# Estimates from a network trained on simulations for materials that may not exist

ML-r2SCAN meta-GGA predicts that crystalline C$_{3}$YN$_{4}$ on a-Al$_{2}$O$_{3}$ (remark: a learned potential made the glass) has a unrelaxed work of separation of 1.79 J/m². an ML model of a learned potential predicts that a-Ga$_{17}$Ge$_{50}$S$_{33}$ (at.%) has a density of 4.13 g/cm³. ML-r2SCAN with HSE06 band edges predicts that a substitutional P impurity at the O site (PO) in LuB$_{3}$O$_{6}$ (Ibam) (remark: further charges may be stable) has a transition level above valence band (0/-1) of 3.50 eV. ML-HSE06 hybrid DFT gives LaCeO$_{2}$Br$_{2}$ (P4mm) an estimated band gap of 3.54 eV. ML-r2SCAN meta-GGA gives La$_{9}$CoNiGe$_{6}$P (P$\bar{6}$m2) an energy of formation of -0.88 eV per atom. ML-r2SCAN with HSE06 band edges gives the YGa$_{2}$–AlGaSb$_{2}$(001) interface (remark: this method failed a lab check) an electron barrier of 0.33 eV. ML-r2SCAN+rVV10 predicts that the Na$_{2}$ZnZrO$_{4}$(010) surface (Pc) has an ionization potential of 5.19 eV. ML-HSE06 hybrid DFT predicts that CsKSnO$_{3}$ (Cmcm) has an energy of formation of -1.57 eV per atom. ML-HSE06 + SOC gives the MgS$_{0.5625}$Se$_{0.4375}$/HgSe heterojunction (substrate: GaAs(001)) (remark: this method failed a lab check) an electron barrier from the first layer into the second of -1.58 eV. ML-r2SCAN meta-GGA predicts that NiSiTe (P4/nmm) has a shear modulus of 23.1 GPa. ML-r2SCAN+rVV10 predicts that a film of Ni(111) on NiSi$_{2}$(111) (remark: this method failed a lab check) has a work of separation of 3.68 J/m². ML-r2SCAN meta-GGA predicts that the Ni–AlGaN$_{2}$(000$\bar{1}$) interface has an interface energy of 2.13 J/m². ML-r2SCAN+rVV10 predicts that a-(SnO$_{2}$)$_{0.601}$(Ga$_{2}$O$_{3}$)$_{0.245}$(Al$_{2}$O$_{3}$)$_{0.154}$ (remark: a learned potential made the glass) has a formation energy of -2.11 eV/atom. ML-GGA-PBEsol predicts that Sc$_{2}$LuN$_{3}$ (P$\bar{3}$m1) has a resistivity at 300 K of 27.5 μΩ cm. ML-r2SCAN+U gives ZrMn2V4O7 (I-4m2) (at 300 K) an isotopically pure lattice thermal conductivity of 11.8 W/(m K). ML-r2SCAN+rVV10 gives MgFe$_{2}$Se$_{4}$ (2L) (remark: this method failed a lab check) a work of separation of 0.318 J/m².